ML-r2SCAN on a learned potential's paths gives tin diffusion via vacancies in Sn2Hf7O16 (R-3) (ion charge: 2, path: the easiest) a diffusion barrier of 1.54 eV.
ML-r2SCAN on a learned potential's paths gives V migration by the vacancy mechanism in ZnTi2V4 (I4/mmm) (path: the easiest) a diffusion barrier of 0.61 eV.
ML-r2SCAN+rVV10 gives Sr12H11TbO7 (P-1) a hole effective mass m_h* of 3.8 m0.
ML-DD-RSH-CAM predicts that V_Te in Sm3ONTe2 (C2/m) (remark: further charges may be stable; 4f levels left out) has a (0/+) charge transition level above the VBM of 2.10 eV.
ML-r2SCAN gives Dy2ZrS5 (Pnma) a hole effective mass m_h* of 0.68 m0.
ML-r2SCAN with hybrid band edges gives a-Si0.7Hf0.3O1.22N0.52 on 1L WS2 (remark: a learned potential made the glass; this method failed a lab check) a conduction band discontinuity ΔE_c (positive if higher in the insulator) of 1.90 eV.
ML-r2SCAN predicts that CuSn2BS4 (Pmn21) has an ion-clamped dielectric constant of 10.0.
ML-r2SCAN+rVV10 predicts that CeO2(110) on a SnO2(110) substrate (remark: this method failed a lab check) has a work of separation per unit area of 1.29 J/m^2.
ML-RPBE predicts that a Ca2Cu3Ba(11-23) slab (R-3m) has a RPBE ΔE_ads(*N) of -0.64 eV.
ML-r2SCAN gives BaV2Al9 (P6/mmm) a bulk modulus of 80 GPa.
ML-r2SCAN gives LaMo13 (Fm-3c) a formation enthalpy of 0.11 eV per atom.
ML-r2SCAN predicts that the V3Ge/ZnTe(110) metal-semiconductor junction has an interfacial energy of 1.28 J/m^2.